Estimates, from a fitted model

Columns: ML-estimated compression modulus [gigapascals]; ML-estimated Debye θ [K]
YbZn₂Bi₂ intermetallic, 46.0, 160
In₀.₈₅Si₀.₁₅ (indium silicide) (P6₃/mmc), 45.1, 120
NaGe₃Si₂, 62, 330
Ba₆Li₉NbB₆O₂₂, 70, 400
Li₃CrCl₆ (lithium chromium chloride), 24.5, 290
Sr₃CdRu₂O₉ (strontium cadmium ruthenium oxide), 133, 370
LaNi₂AsGe, 113, 330
Li₇Ga₂.₇₆Al₀.₂₄O₈ (lithium gallium aluminum oxide), 87, 600
Si2Ru, 199, 600
MgSr₃Ta₂O₉ (magnesium strontium tantalum oxide), 148, 450
Nb₀.₁Fe₀.₉B₄ (niobium iron boride), 249, 950
Dy₃Ga intermetallic (Pm-3n), 53, 190
Bi₅Te₃Br₉, 19.7, 130
P63/mmc Co2NP, 213, 540
FePrS3, 77, 300
RbCeTa₂O₇ (rubidium cerium tantalum oxide), 89, 350
Zn₀.₁₄Fe₁.₈₆CrO₄ (zinc iron chromium oxide) (Fd-3m), 172, 540
Y0.992La0.008As0.97P0.03O4, 143, 490
Na₆FeF₉ (sodium iron fluoride), 48.3, 430
BiSe₂ (bismuth selenide), 34.5, 150
B₀.₉₅C₀.₀₅N₀.₆₇, 165, 1100
Nb₀.₀₈Ta₀.₉₂ intermetallic, 199, 250
Yb4Tb6Ga43, 73, 270
I4/mmm Si₅Co₂, 161, 600
K2.6Sb1.4, 15.5, 170
Cs₃P (cesium phosphide), 13.6, 110
Mo₃P₅.₈₈F₁.₁₂, 171, 510
Cr₆WNi₄O₁₆ (chromium tungsten nickel oxide), 192, 540
V6Si2SeS12, 78, 380
Ba₀.₀₁Cu₀.₉₉H (barium copper hydride), 72, 380
Ca₃Pt₂O₇ (calcium platinum oxide), 143, 390
La₃CoNiSn₇ intermetallic, 76, 250